Values estimated by a neural network for real and hypothetical materials (not calculations):

ML-r2SCAN predicts that Y2Pd3GaZn4 (space group P-4m2) has a R(550 nm) of 64.1 %.